Estimated by a model fitted to DFT

ML-predicted HSE06 predicts that an extra H atom between lattice sites immediately neighbouring substitutional Ba on the Hf site in ferroelectric orthorhombic HfO2 has a binding energy at E_F = mid-gap of 0.6 eV.

ML-predicted HSE06 gives Zr substituting for Ga and a single O interstitial on neighbouring sites in wurtzite GaN in P63mc a binding energy associated with Zr_Ga(+1) + O_i(-2) → Zr_Ga–O_i(-1) of 1.68 eV.

estimated HSE06 predicts that the 1NN complex of Be at an interstitial site with one O atom in an interstitial position in 4H-SiC has a charge-conserving binding energy for Be_i(0) + O_i(0) → Be_i–O_i(0) of 2.09 eV.

estimated HSE06 gives the Li_Al-Mn_Al pair in wurtzite AlN in P63mc a binding energy (positive if they attract) (Li_Al(-1) + Mn_Al(+1) → Li_Al–Mn_Al(0)) of 1.38 eV.

ML-HSE06 gives the Cu_Ga-Li_Ga complex in β-Ga2O3 in C2/m a reaction energy gain for Cu_Ga(+1) + Li_Ga(+1) → Cu_Ga–Li_Ga(+2) of 0.7 eV.

estimated HSE06 gives the first-neighbour pair formed by Nb at a site normally held by Si and the F_O substitutional defect in α-quartz SiO2 in P3221 a pair binding energy for a Fermi level at mid-gap of 0.27 eV.

surrogate HSE06 predicts that the Al_Zr-C_i pair in monoclinic ZrO2 has a charge-conserving binding energy for Al_Zr(-1) + C_i(+4) → Al_Zr–C_i(+3) of 2.42 eV.